Estimates, from a fitted model

# ML-estimated Debye temperature θ_D [K]; ML-estimated thermal conductivity [W/(cm K)]; ML-estimated compression modulus [GPa]; ML-estimated average atomic volume [Å³]
Gd₄N₃ 320 0.068 113 17.7
Li₀.₇₅Na₀.₂₅Br 240 0.0123 23.9 23
HoCo₃.₅₁Al₁.₄₉ 400 0.136 136 14.2
VF 390 0.087 85 12.0
MgZrNb 290 0.164 86 21
YIn₆Sn₆ 190 0.179 48.1 26
AsIr2 [P4/nmm] 270 0.241 245 15.1
AlCuS₄Zn₂ [F4̄3m] 360 0.0420 86 19.1
Y₃Sn₄Tb₂ 250 0.104 65 27
WP₀.₈₅Ge₀.₁₅ 400 0.113 244 14.7
Ge₀.₆Si₀.₄₁Se₀.₅₉Te₀.₄ 190 0.0112 32.2 26
GdIrAl₄Si₂ 400 0.157 112 17.8
LaAuBi 190 0.0136 71 27
CaCd₅Sb₄ [P3̄m1] 180 0.0116 44.7 28
Hg₈Ag₅ 120 0.410 63 20
Ba3LiSe2O9 330 0.0150 66 15.0
NaNi₂S₂ 310 0.072 58 16.1
Ba₂Y₆Ge₃Br₂O₁₆ 380 0.0202 99 15.7
BaSr2S3 [P-3m1] 290 0.0374 49.8 29
Ta₃Ir 330 0.256 274 16.8
Li2Re3As5 330 0.084 117 16.3
Zr₀.₈Tb₀.₂Li₂As₂ 340 0.0221 62 18.1
CaFePO 410 0.0462 89 15.2
Li₃Zn₂AsO₆ 470 0.0378 80 11.0
Co₀.₄Ni₀.₆ [Fm3̄m] 460 1.50 186 11.0
LuPd4Se2 200 0.069 118 17.7
VRuNiSi 350 0.069 220 12.3
Re0.11Mo0.89 440 0.60 280 15.5
CaGa₂Pd₂ 230 0.407 93 18.6
Mo₃I₂Si₃ 280 0.107 63 20
SrPd₂B₂ 330 0.223 113 15.5
SrBi₂ 150 0.110 40.4 33